These calculated values have been blurred a little, so none is exact.

Property: complex binding energy (positive means attraction) for neutral pair from neutral constituents; system: a vacancy of Ti next to interstitial H in anatase TiO2 (I41/amd) (remark: the host may rearrange around v_Ti–H_i(0); the host may rearrange around v_Ti(0)); approximate HSE value: about 1.92 eV.
With approximate HSE, the complex binding energy (positive means attraction) for neutral pair from neutral constituents for a substitutional B impurity at the C site complexed with a substitutional B impurity at the C site in 4H-SiC is about 0.6 eV.
The approximate HSE functional places the complex binding energy (positive means attraction) for neutral pair from neutral constituents for Ba on Hf's site next to In on Hf's site in monoclinic HfO2 (P21/c) (remark: the host may rearrange around Ba_Hf–In_Hf(0); the host may rearrange around Ba_Hf(0)) at about 1.19 eV.
For a substitutional C impurity at the Si site complexed with a substitutional B impurity at the Si site in alpha-quartz SiO$_2$, the complex binding energy (positive means attraction) for neutral pair from neutral constituents expected from approximate HSE is 0.94 eV.
For a substitutional Sc impurity at the Ti site complexed with a substitutional Al impurity at the Ti site in tetragonal TiSrO$_3$ (I4/mcm) (remark: sensitive to the host's soft mode; the perfect host can distort, which the reference lacks; the host may rearrange around Al_Ti–Sc_Ti(0)), we find the approximate HSE complex binding energy (positive means attraction) for neutral pair from neutral constituents to be 0.74 eV.
As for Te on Si's site next to interstitial N in diamond cubic Si (Fd-3m), the complex binding energy (positive means attraction) for neutral pair from neutral constituents with approximate HSE comes out at about 1.06 eV.
Q: What is the approximate HSE complex binding energy (positive means attraction) for neutral pair from neutral constituents for a vacancy on the O sublattice complexed with a substitutional Ta impurity at the Hf site in ZrHfO$_4$ (Pc, ordered alloy)? A: about 0.68 eV.
Entry for H in an interstitial position complexed with a substitutional Li impurity at the Zn site in ZnGaInO$_4$ (P2/m, ordered alloy): approximate HSE complex binding energy (positive means attraction) for neutral pair from neutral constituents = 2.79 eV.
Based on approximate HSE, the complex binding energy (positive means attraction) for neutral pair from neutral constituents for B on Si's site next to N on C's site in 4H-SiC (P63mc) is estimated at 3.64 eV.
Result for a substitutional Ca impurity at the Y site complexed with a substitutional Ca impurity at the Y site in cubic Y$_2$O$_3$, approximate HSE level, complex binding energy (positive means attraction) for neutral pair from neutral constituents: about 0.94 eV.
Evaluating the complex binding energy (positive means attraction) for neutral pair from neutral constituents for Li in an interstitial position complexed with a monovacancy in Ge-I (remark: the atom fills the vacancy) with approximate HSE gives about 1.1 eV.
Note on Sn on Ge's site next to interstitial H in zinc-blende SiGe (F-43m, an ordered alloy) (remark: Sn_Ge(0) can rearrange into a lower defect): complex binding energy (positive means attraction) for neutral pair from neutral constituents with approximate HSE is about 0.4 eV.
In this work, the complex binding energy (positive means attraction) for neutral pair from neutral constituents for Al on Ti's site next to Mg on Ti's site in rutile TiO2 (P42/mnm) (remark: sensitive to the host's soft mode) at the approximate HSE level is 0.88 eV.
